1. BeTe₂Zn in Pmn2₁, point defect Li_{Zn}: ML-DD-RSH-CAM (remark: further charges may be stable) transition level above valence band (0/-1) 0.03 eV
2. barium orthovanadate in R3̄m, point defect F_{O}: ML-r2SCAN with HSE06 band edges (remark: further charges may be stable) transition level above valence band (0/-1) 5.01 eV